Estimates, from a fitted model

# ML-estimated band gap [eV]; ML-estimated average atomic volume [Å³]; ML-estimated high-frequency dielectric constant
Ce3TeO6Cl3 = 3.0 17.20 3.69
SrCoPO5 = 2.3 12.36 3.33
Si6Br0.7Cl1.3O11 = 7.4 15.44 2.38
SrGeOSe2 = 3.0 24.4 4.58
Ir3CoNd6Na7O22 = 0.74 13.06 5.2
TlTbP2O8 = 3.7 12.67 3.27
Sn2SbS1.82Se0.18I3 = 1.6 33.0 8.6
EuNaPSe4 = 2.0 27.3 5.5
SrSi6N8O = 4.4 11.60 3.95
CaTi0.96Zr0.04O3 (calcium titanium zirconium oxide) = 3.3 11.28 5.4
EuGd2Te0.4S3.6 = 1.7 24.9 6.6
Rb2TeCl0.4Br3.6I2 = 1.7 37.4 4.90
Cd0.39Ca0.61O = 3.8 13.47 4.01
Nb6Sb3PO25 = 3.6 13.44 4.24
Eu3In2As4 (europium indium arsenide) = 0.29 27.5 12.9
Na8O18P4PtTm2 = 3.6 12.59 2.67